Compound; Space group; Functional; Result
FeVTiSiGe3; F-43m; ML-DFT-HSE06; predicted least direct gap 0.77 eV
Mg2Ni2Sn intermetallic; P4/mbm; ML-DFT-r2SCAN; formation energy with spin-orbit coupling -0.13 eV/atom